tetragonal CaBi2SeF12 (I4_1/a); ML-HSE06; estimated direct band gap with SOC: 5.26 eV
fcc Au (100) contact on rhombohedral InGaZnO4 (11-20); ML-r2SCAN+rVV10 with HSE06 band edges (remark: this method failed a lab check); p-type barrier height: 2.24 eV